Machine-learning estimates, not calculations

When P21/m Ta2Se3(10-1) on P43212 ZnP2(001) is calculated with ML-estimated r2SCAN+rVV10 (remark: this method failed a lab check: work of separation), the work of separation is 0.43 J/m².